* NaNpH2F8 (P-1): ML-r2SCAN+rVV10 shifted to the HSE06 gap direct-transition absorption onset at α = 10 × 10⁴ cm⁻¹ 6.22 eV
* Ta3IBr7 (P3m1): ML-r2SCAN+rVV10 shifted to the HSE06 gap direct-transition absorption onset at α = 10 × 10⁴ cm⁻¹ 1.52 eV
* ThSb2Br2F7 (Imm2): ML-r2SCAN+rVV10 shifted to the HSE06 gap direct-transition absorption onset at α = 10 × 10⁴ cm⁻¹ 4.33 eV
* FrAlV4CrAgO14 (P-1): ML-r2SCAN+U shifted to the HSE06 gap direct-transition absorption onset at α = 10 × 10⁴ cm⁻¹ 4.19 eV